According to an ML model of a dielectric-dependent hybrid + spin-orbit coupling, Ba0.5Pb0.5TiO3/LaAl0.5In0.5O3 on KSbO3(001) (remark: this method failed a lab check) has a valence-band offset (Ba0.5Pb0.5TiO3 minus LaAl0.5In0.5O3) of 1.02 eV.
According to an ML model of a dielectric-dependent hybrid + spin-orbit coupling, Pb0.5Sr0.5ZrO3/PbHfO3, coherently strained to (001)-oriented PbSnO3 (remark: this method failed a lab check) has a valence-band offset (Sr0.5Pb0.5ZrO3 minus PbHfO3) of 0.06 eV.
At the ML model of a dielectric-dependent hybrid + spin-orbit coupling level, Sr0.5Pb0.5Hf0.75Sn0.25O3/NaSbO3, coherently strained to (001)-oriented KTaO3 (remark: this method failed a lab check) shows a valence-band offset (Sr0.5Pb0.5Hf0.75Sn0.25O3 minus NaSbO3) of 1.34 eV.
At the ML model of a dielectric-dependent hybrid + spin-orbit coupling level, KSb0.75Ta0.25O3/Ba0.5Sr0.5Hf0.25Ti0.75O3, coherently strained to (001)-oriented CaZr0.75Ti0.25O3 (remark: this method failed a lab check) shows a valence-band offset (KTa0.25Sb0.75O3 minus Ba0.5Sr0.5Hf0.25Ti0.75O3) of -0.71 eV.
According to an ML model of a dielectric-dependent hybrid + spin-orbit coupling, β-In0.25Al0.75GaO3/β-Al0.25In0.5Ga1.25O3, coherently strained to (010)-oriented β-Ga2O3 (remark: this method failed a lab check) has a valence-band offset (β-Al0.75In0.25GaO3 minus β-Al0.25In0.5Ga1.25O3) of -0.13 eV.
At the ML model of a dielectric-dependent hybrid + spin-orbit coupling level, PbSnO3/BiSc0.75In0.25O3 on SrTiO3(001) (remark: this method failed a lab check) shows a valence-band offset (PbSnO3 minus BiSc0.75In0.25O3) of -0.35 eV.
At the ML model of a dielectric-dependent hybrid + spin-orbit coupling level, PbHfO3/SrHf0.25Zr0.75O3, coherently strained to (001)-oriented BaSnO3 (remark: this method failed a lab check) shows a valence-band offset (PbHfO3 minus SrZr0.75Hf0.25O3) of 1.20 eV.
At the ML model of a dielectric-dependent hybrid + spin-orbit coupling level, BaSnO3/Pb0.5Ca0.5ZrO3, coherently strained to (001)-oriented BiSc0.75In0.25O3 (remark: this method failed a lab check) shows a valence-band offset (BaSnO3 minus Ca0.5Pb0.5ZrO3) of -1.68 eV.
At the ML model of a dielectric-dependent hybrid + spin-orbit coupling level, Pb0.5Ba0.5SnO3/Ca0.5Sr0.5TiO3, coherently strained to (001)-oriented YInO3 (remark: this method failed a lab check) shows a valence-band offset (Ba0.5Pb0.5SnO3 minus Sr0.5Ca0.5TiO3) of -0.16 eV.
At the ML model of a dielectric-dependent hybrid + spin-orbit coupling level, β-Ga1.25Al0.75O3/β-In0.5Al1.5O3, coherently strained to (001)-oriented β-Ga2O3 (remark: this method failed a lab check) shows a valence-band offset (β-Al0.75Ga1.25O3 minus β-Al1.5In0.5O3) of 0.21 eV.
According to an ML model of a dielectric-dependent hybrid + spin-orbit coupling, β-Al0.5Ga1.5O3/β-LuScO3 on β-Al0.75Ga1.25O3(001) (remark: this method failed a lab check) has a valence-band offset (β-Al0.5Ga1.5O3 minus β-LuScO3) of -0.51 eV.
According to an ML model of a dielectric-dependent hybrid + spin-orbit coupling, PbHfO3/PbZrO3, coherently strained to (001)-oriented PbSnO3 (remark: this method failed a lab check) has a valence-band offset (PbHfO3 minus PbZrO3) of -0.02 eV.
According to an ML model of a dielectric-dependent hybrid + spin-orbit coupling, SrTi0.75Sn0.25O3/BaGe0.5Sn0.5O3, coherently strained to (001)-oriented LaScO3 (remark: this method failed a lab check) has a valence-band offset (SrSn0.25Ti0.75O3 minus BaSn0.5Ge0.5O3) of 0.16 eV.
At the ML model of a dielectric-dependent hybrid + spin-orbit coupling level, β-Al1.25In0.5Ga0.25O3/β-In0.25Ga1.75O3 on β-In0.25Ga1.75O3(010) (remark: this method failed a lab check) shows a valence-band offset (β-Al1.25In0.5Ga0.25O3 minus β-In0.25Ga1.75O3) of -0.12 eV.
At the ML model of a dielectric-dependent hybrid + spin-orbit coupling level, β-Al1.25In0.25Ga0.5O3/β-AlGa0.75In0.25O3, coherently strained to (010)-oriented β-Al0.75Ga1.25O3 (remark: this method failed a lab check) shows a valence-band offset (β-Al1.25In0.25Ga0.5O3 minus β-AlIn0.25Ga0.75O3) of -0.07 eV.
According to an ML model of a dielectric-dependent hybrid + spin-orbit coupling, BiY0.75Al0.25O3/PbSnO3, coherently strained to (001)-oriented LaScO3 (remark: this method failed a lab check) has a valence-band offset (BiAl0.25Y0.75O3 minus PbSnO3) of 0.33 eV.